We used a machine-learned model to estimate what the named method would give for every value below; these are not calculations or measurements. Some random noise has been added.

Using surrogate HSE06, we find that the binding energy Eb (neutral defects, energy released on pairing) for the bismuth-vacancy pair (Bi_S–Va_S) in zinc-blende ZnS is 3.1 eV.
Modelling magnesium on a host lattice site at the junction of Ag and Ge(001) (remark: an idealized interface) with surrogate r2SCAN, one finds that the dopant segregation energy is -1.40 eV.
Surrogate r2SCAN puts the interface segregation energy for arsenic occupying one Si site at the buried interface of TaNi2 (relaxed from COD 1522278)-covered Si(111) (remark: an idealized interface) at -0.9 eV.
Within surrogate HSE06, the E_bind for neutral pair from neutral constituents (energy released on pairing) for a vanadium interstitial complexed with a chlorine interstitial in Si-I comes to about -0.09 eV.
The surrogate r2SCAN value of the segregation energy for nitrogen occupying one Si site placed at the Ta2Co-on-Si(001) interface (remark: an idealized interface) is -2.4 eV.
The short answer is that the surrogate HSE06 binding energy E_b (energy cost of separating the pair) for neutral defects for the Sn-Sb pair (Sn(Zn)–Sb(S)) in zinc-blende ZnS (#216) is 3.87 eV.
As for one hydrogen atom in an interstitial position at the interface of Li (bcc) on Ge(001) (remark: an idealized interface), the solute segregation energy (energy with the dopant at its preferred interface site less that with it in the semiconductor) with surrogate r2SCAN comes out at about -1.76 eV.
